A native P interstitial in ordered Ga0.75In0.25P (I-42m) was studied in ML-HSE06 (remark: further charges may be stable), where its acceptor ionization energy (-/0) equals 1.31 eV. Within ML-HSE06, a Fe-on-Te antisite defect in Fe6TeO12 (R-3) (remark: further charges may be stable) is found to have an acceptor ionization energy (-/0) of 0.51 eV. Within ML-HSE06, Pb on Bi's site in Bi2Ge3O9 (P63/m) (remark: further charges may be stable) is found to have an acceptor ionization energy (-/0) of 1.00 eV. Within ML-r2SCAN+rVV10 with HSE06 band edges, a P atom occupying a Ge lattice site in MgSi3Ge3Te11 (P21/c) (remark: further charges may be stable) is found to have an acceptor ionization energy (-/0) of 1.05 eV. Within ML-HSE06, N on O's site in Ag2SeO3 (P21/c) (remark: further charges may be stable) is found to have an acceptor ionization energy (-/0) of 1.21 eV. Within ML-r2SCAN with HSE06 band edges, an In-on-N antisite defect in In2P3N7 (C2/c) (remark: further charges may be stable) is found to have an acceptor ionization energy (-/0) of 2.43 eV. A Dy atom occupying a Ge lattice site in Sr2Ge (Pnma) was studied in ML-r2SCAN with HSE06 band edges (remark: further charges may be stable; 4f levels left out), where its acceptor ionization energy (-/0) equals 0.70 eV. Within ML-DD-RSH-CAM, an Al-on-P antisite defect in MgAl2SiP4 (Pc) (remark: further charges may be stable) is found to have an acceptor ionization energy (-/0) of 1.73 eV. A S vacancy in SrCuSF (P4/nmm) was studied in ML-HSE06 (remark: further charges may be stable), where its acceptor ionization energy (-/0) equals 2.82 eV. Within ML-r2SCAN with HSE06 band edges, a P-on-B antisite defect in InB3P4 (P-43m) (remark: further charges may be stable) is found to have an acceptor ionization energy (-/0) of 1.59 eV. An As atom occupying a S lattice site in AgPd2S3 (P-3m1) was studied in ML-HSE06 (remark: further charges may be stable), where its acceptor ionization energy (-/0) equals 0.28 eV. Within ML-HSE06, a vanadium atom occupying a Ti lattice site in TiO2 (C2/m) (remark: further charges may be stable) is found to have an acceptor ionization energy (-/0) of 3.12 eV.